Learned estimates of DFT results for real and hypothetical materials (not calculations)

Calculations on KCl (space group Fm-3m) with ML-r2SCAN+rVV10 yield a mh of 3 m₀.
With ML-DD-RSH-CAM, we obtain for a vacancy on the O sublattice (V_O) in monoclinic La2ZnO4 (space group C2/m) (remark: further charges may be stable) a (+/0) donor level above the valence band of 4.7 eV.
With ML-DFT (r2SCAN), we obtain for hexagonal Er9Ga12Sn12IrPt (space group P63mc) a plasma energy ħω_p of 2.3 eV.
Calculations on monoclinic Zr3TiAg8S12 (space group Cm) with ML-DFT (r2SCAN) yield a high-frequency dielectric constant of 8.